Estimates, from a fitted model

ML-estimated elastic stiffness c_11 [GPa]:
P63/mmc Ce0.9Y0.1: 29.0
K3Al4As3Se15: 36.2
KCl0.44Br0.56: 37.2
Mo2.7Pt1.3: 436
CsSi10: 150
Nb0.76Mo0.24: 286
Ru0.8Rh0.2: 522
Im-3m V3P5.66Te1.34: 197